Surrogate-model predictions

| Compound | Symmetry | Case | Method | Remark | Ε(-1/-2) above the valence band maximum [eV] |
|---|---|---|---|---|---|
| monoclinic HfO2 | P21/c | Cu on Hf's site next to Zr on Hf's site | estimated HSE06 | shallow levels aren't counted | 1.98 |